Neural-network predictions for materials that may not exist:

CsCu2Cl3 (space group #63) by ML-DFT-HSE06 => high-frequency dielectric constant ε∞ 3.12
In4SbP3 (space group Amm2) by ML-DFT-r2SCAN => electronic contribution to the dielectric constant from r2SCAN 11.6
CaAl2O4 (space group #4) by ML-r²SCAN0 => high-frequency dielectric constant ε∞ 2.61
NaBiO2 (space group #43) by ML-DFT-r2SCAN => high-frequency dielectric constant ε∞ 5.42